Machine-learning estimates, not calculations

4H-silicon carbide, Co_i-Ge_Si | estimated HSE | binding energy of the complex (neutral defects, energy released on pairing): 0.04 eV
o-hafnium oxide [Pca21, orthorhombic], K_Hf-C_Hf | estimated HSE | binding energy of the complex (C_Hf^0 + K_Hf^0 → (C_Hf-K_Hf)^0, energy released on pairing): 2.3 eV